Calculated results with some random noise added

HfO2 (hafnia) (Pca21, No. 29), silicon on the hafnium site adjacent to titanium on the hafnium site (Si_Hf–Ti_Hf)
functional: approximate HSE06
remark: Si_Hf–Ti_Hf(-4) may not be converged
transition level (3-/4-) above Ev: 5.41 eV

ordered Hf0.5Zr0.5O2 (Pc, No. 7), fluorine on the oxygen site adjacent to strontium on the hafnium site (F_O–Sr_Hf), ordered alloy
functional: approximate HSE06
transition level (1-/3-) above Ev: 5.76 eV

GaN (gallium nitride), carbon on the gallium site adjacent to the fluorine interstitial (C_Ga–F_i)
functional: approximate HSE06
remark: C_Ga–F_i can rearrange into a lower defect
donor level (1+/0) above Ev: 0.58 eV

4H-silicon carbide, chlorine on the carbon site adjacent to the nitrogen interstitial (Cl_C–N_i)
functional: approximate HSE06
remark: Cl_C–N_i(+2) is lower with its parts further apart
transition level (2+/0) above Ev: 1.56 eV

monoclinic zirconium dioxide (P21/c, No. 14), carbon on the oxygen site adjacent to gallium on the zirconium site (C_O–Ga_Zr)
functional: approximate HSE06
double donor level (2+/1+) above Ev: 3.68 eV